Surrogate-model predictions

1. orthorhombic TaNi₃(100) with a monoclinic Nb₆C₅(021) overlayer: estimated r²SCAN+rVV10 work of separation 3.69 J/m^2
2. tetragonal Mo₅Si₃(110) with a tetragonal MoO₂(100) overlayer: estimated r²SCAN+rVV10 work of separation 2.71 J/m^2